Estimated by a model fitted to DFT

According to estimated r2SCAN+rVV10, I41/amd Zr9S2(101) on Pmmn Cu3Sn(100) has an interface separation energy of 3.01 J m-2.